formula, symmetry, theory, result
BGa2PS3, "P1, triclinic", ML-r2SCAN meta-GGA, largest shear thickness coupling k2 1 %
Ba2Be2O(YO3)2, "P-6c2, hexagonal", ML-r2SCAN meta-GGA, distance to the next conduction band 0.4 eV
FrRuO2, P-1, ML-HSE06 hybrid DFT, predicted band gap with spin-orbit coupling 1.7 eV
BiTa7O19, P-6c2, ML-r2SCAN shifted to the HSE06 gap, onset of direct absorption at 1 per μm 4.6 eV